Rough figures, taken from calculations and perturbed at random.

Within approximate HSE, the (1-/3-) defect level above the top of the valence band for the Mg_Ti-Sc_Ti complex in tetragonal strontium titanium oxide (I4/mcm) (remark: sensitive to the host's soft mode; the perfect host can distort, which the reference lacks; Mg_Ti–Sc_Ti(-1) has rearranged away from the named sites; the host may rearrange around Mg_Ti–Sc_Ti(-1)) comes to 1.08 eV.
The approximate r²SCAN result for the segregation energy E_seg from the In0.5Ga0.5As interior of the In0.5Al0.5As/In0.5Ga0.5As(001) heterojunction with an interfacial Sb_As defect (1.44×10¹⁴/cm²) is -0.11 eV.
With approximate HSE, the pairing energy (energy cost of separating the pair) for C_Si⁰ + N_i²⁺ + h⁺ -> (C_Si-N_i)³⁺ for the C_Si-N_i complex in 4H-carborundum (remark: the host may rearrange around C_Si–N_i(+3); C_Si–N_i can rearrange into a lower defect; N_i can rearrange into a lower defect) is 3.3 eV.
What does approximate HSE give for the E_mig for 3D diffusion of Mn migration by the interstitial mechanism in Sc2O3 (Ia-3, bixbyite, charge +3, unpaired electrons: 4)? 0.35 eV.
